Surrogate-model predictions

{"compound": "HfO2", "space_group": "Pca21", "system": "Be on Hf's site next to N on O's site", "method": "ML-estimated HSE06 hybrid DFT", "remark": "shallow levels aren't counted", "transition level below conduction band (0/-1) [eV]": 3.4}
{"compound": "HfZrO4 (HZO)", "space_group": "#7", "system": "complex formed by a Ca atom occupying a Hf lattice site and an Al atom occupying a Zr lattice site, modeled as an ordered alloy", "method": "estimated HSE06 hybrid DFT", "remark": "shallow levels aren't counted", "transition level below conduction band (0/-1) [eV]": 4.5}